Surrogate-model predictions

In occupying one Ge site and substitutional Re on the Ge site side by side in diamond-cubic Ge (Fd-3m) was studied in ML-predicted HSE06, where its binding energy, neutral complex from neutral partners equals 1.38 eV.

The Si_O substitutional defect as a nearest neighbour of the Sn vacancy in litharge-type SnO was studied in ML-estimated HSE06, where its binding energy for Si_O(+4) + v_Sn(-2) + 2 h⁺ → Si_O–v_Sn(+4) equals 4.57 eV.

One Zn atom in place of a host B atom as a nearest neighbour of Cu at an interstitial site in hexagonal BN was studied in ML-estimated HSE06, where its binding energy (positive if they attract) (Zn_B(-1) + Cu_i(+1) → Zn_B–Cu_i(0)) equals 1.9 eV.

Ge in place of one Zr atom next to a F atom at an interstitial site in Hf0.5Zr0.5O2 in hafnia's polar orthorhombic form, with Hf and Zr in alternate (001) planes was studied in ML-estimated HSE06, where its Fermi-level-dependent binding energy at the conduction band's bottom equals 0.21 eV.

Within ML-estimated HSE06, an extra H atom between lattice sites as a nearest neighbour of Mg substituting for Ge in alpha-quartz GeO2 is found to have a complex binding energy, Mg_Ge(-1) + H_i(+1) → Mg_Ge–H_i(0) of 1.81 eV.

Within surrogate HSE06, a single N interstitial as a nearest neighbour of Lu substituting for Hf in monoclinic HfO2 (P21/c) is found to have a binding energy (positive if they attract) (Lu_Hf(-1) + N_i(+3) → Lu_Hf–N_i(+2)) of 1.11 eV.

Ag in place of one Si atom paired with Pd on the Si site in 3C-SiC (F-43m) was studied in ML-HSE06, where its fixed-charge binding energy for Ag_Si(0) + Pd_Si(+1) → Ag_Si–Pd_Si(+1) equals 0.61 eV.

The nearest-neighbour pair of Cl substituting for N and the C-on-Al substitution in w-AlN was studied in ML-HSE06, where its binding energy of the complex formed via C_Al(-2) + Cl_N(0) → C_Al–Cl_N(-2) equals 5.06 eV.

Yttrium substituting for zirconium beside lithium replacing a zirconium atom in monoclinic ZrO2 was studied in ML-estimated HSE06, where its binding energy (positive if they attract) (between neutral defects) equals 1.25 eV.

A Zr atom occupying a Si site beside a Sr atom occupying a Si site in low quartz (SiO2) was studied in estimated HSE06, where its complex binding energy for total charge +1 equals 0.79 eV.

Hf on the Zn sublattice and B on the Zn sublattice side by side in sphalerite ZnTe was studied in ML-predicted HSE06, where its energy lowering upon pairing, B_Zn(+1) + Hf_Zn(0) → B_Zn–Hf_Zn(+1) equals 0.34 eV.

Ge on Ga's site next to Ta on Ga's site in monoclinic Ga2O3 was studied in ML-predicted HSE06, where its binding energy with the Fermi level at the host's own trapped hole's level equals -0.62 eV.

Within surrogate HSE06, Zn substituting for Sr beside substitutional W on the Ti sublattice in tetragonal SrTiO3 is found to have an energy lowering upon pairing, W_Ti(+1) + Zn_Sr(-2) → W_Ti–Zn_Sr(-1) of 0.17 eV.

Within surrogate HSE06, the 1NN complex of one Mn atom in an interstitial position with Mo occupying one Sc site in bixbyite Sc2O3 is found to have a pair binding energy at total charge -1 of 1.15 eV.

Substitutional B on the Zn site in the first coordination shell of one Fe atom in place of a host Zn atom in wurtzite ZnO was studied in ML-HSE06, where its pair binding energy for a Fermi level at the conduction band's bottom equals 0.16 eV.

Within ML-predicted HSE06, S on N's site next to interstitial Li in wurtzite GaN is found to have a binding energy for S_N(+1) + Li_i(+1) → S_N–Li_i(+2) of -0.42 eV.

Within ML-HSE06, a complex of a single W atom replacing Ga and C at a site normally held by As at nearest-neighbour separation in zinc-blende GaAs is found to have a binding energy evaluated at the conduction band's bottom of 0.07 eV.

Within ML-estimated HSE06, Al on Zn's site next to interstitial Cr in crystalline InGaZnO4, with Ga and Zn ordered in rows is found to have a pair binding energy at total charge +1 of 0.12 eV.

Within surrogate HSE06, Co at an interstitial site in the first coordination shell of an extra Cr atom between lattice sites in cubic diamond (C) is found to have a fixed-charge binding energy for Co_i(0) + Cr_i(+1) → Co_i–Cr_i(+1) of 1.98 eV.

Within ML-predicted HSE06, the 1NN complex of P substituting for Si with a single Cl interstitial in Si2N2O (Cmc21) is found to have a binding energy (positive if they attract) (P_Si(+1) + Cl_i(-1) → P_Si–Cl_i(0)) of 1.55 eV.

An extra, interstitial F atom beside Zn in place of one W atom in 2H-WS2 (P63/mmc) was studied in estimated HSE06, where its fixed-charge binding energy for Zn_W(-1) + F_i(-1) → Zn_W–F_i(-2) equals -0.11 eV.

The Sn_Si-Fe_i pair in diamond cubic Si was studied in ML-HSE06, where its binding energy (positive if they attract) (between neutral defects) equals -0.01 eV.

Within ML-predicted HSE06 hybrid DFT, As on Al's site next to interstitial vanadium (V, which isn't a vacancy) in alpha-Al2O3 (R-3c) is found to have an Eb (positive means attraction) for As_Al⁰ + vanadiumᵢ¹⁺ -> (As_Al–vanadiumᵢ)¹⁺ of 1.36 eV.

Within ML-predicted HSE06, the nearest-neighbour configuration of Ga on the Mg sublattice and Be on the Mg sublattice in MgO (Fm-3m) is found to have a binding energy (positive if they attract) (Be_Mg(+1) + Ga_Mg(+1) → Be_Mg–Ga_Mg(+2)) of -0.15 eV.